Values estimated by a neural network for possibly hypothetical materials.

trigonal Ca4Bi3Sb (space group No. 156) by ML-r2SCAN -> atomization energy per atom 3.09 eV/atom
tetragonal La2Ni3CuSn4 (space group No. 115) by ML-r2SCAN -> atomization energy per atom 4.43 eV/atom
trigonal K2Tl4O7 (space group No. 162) by ML-r²SCAN+rVV10 -> atomization energy per atom 3.41 eV/atom
Ba2Sr4Ca2O (space group P21/c) by ML-r²SCAN+rVV10 -> atomization energy per atom 2.68 eV/atom
trigonal Li2ScAl2CuS6 (space group No. 156) by ML-r2SCAN -> atomization energy per atom 4.43 eV/atom
rhombohedral TlRhWCl12 (space group No. 166) by ML-r²SCAN+rVV10 -> atomization energy per atom 3.11 eV/atom
Y5Fe10Sn3Rh12 (space group R-3m) by ML-r2SCAN -> atomization energy per atom 5.21 eV/atom
orthorhombic As2O2(SO3) (space group No. 39) by ML-r²SCAN+rVV10 -> atomization energy per atom 4.15 eV/atom
monoclinic Ba2Y2O5 (space group No. 14) by ML-r2SCAN -> atomization energy per atom 6.34 eV/atom
Ga2AlF9 (space group P321) by ML-r2SCAN -> atomization energy per atom 4.63 eV/atom
Lu2HfGeS6 (space group Pmc21) by ML-r²SCAN+rVV10 -> atomization energy per atom 5.57 eV/atom
rhombohedral Rb2BaZn3F12 (space group No. 166) by ML-r2SCAN -> atomization energy per atom 3.73 eV/atom
orthorhombic Sc2Cr3Rh4 (space group No. 62) by ML-r2SCAN -> atomization energy per atom 4.95 eV/atom
monoclinic Na2Zn4Ag2SeS5 (space group No. 7) by ML-r2SCAN -> atomization energy per atom 3.06 eV/atom
tetragonal WO3Ir12 (space group No. 123) by ML-r2SCAN -> atomization energy per atom 6.71 eV/atom
orthorhombic Sc4CoPt3 (space group No. 47) by ML-r2SCAN -> atomization energy per atom 5.87 eV/atom